Estimates, from a fitted model

Each compound, then its ML-estimated bulk modulus [GPa]
P-1 CuSe3O10 = 25.1
V5Pt8 = 243
Mn2As3Cl = 36.4
SnHgHo = 68
Ba2SrTl2(CuO4)2 = 108
Bi2Zn3 = 46.4
BaCl2O6 (Pa-3, #205) = 26.6
Mo2Ga3TmC5 = 182
Hf8N7 = 254
CdH2 = 28.4
InLuSi2 (Fm-3m, #225) = 82
Os2Zn2O7 = 194
ZnAl1.6In0.4Se4 = 46.0
Dy1.98Sm0.02SrAl2O7 = 180
Pt3Mn7 = 116
Ba3Rb2S4 = 30.0
Pt4GaIn (P2/c, #13) = 196
Fe3Se1.056Cl0.044 = 93
MoB12 = 236
PdBi3Se2Br3O8 = 32.6
Cu0.58In0.102Al0.018Sn0.3 = 90
CaSb4Pd2S9 = 35.8
CrCoO3 = 173
AlO = 127
BeGeAs2 = 78
YbSiGe4 = 77
Ca0.8Sr0.2H4SO6 = 41.7
Bi2NiI2Br2O8 = 37.8
CaMnS3 = 58
Cu3Ga2AlPr4 = 66
V0.9312La0.0388Sb2 = 86
Ga2Ag4Se5 = 47.8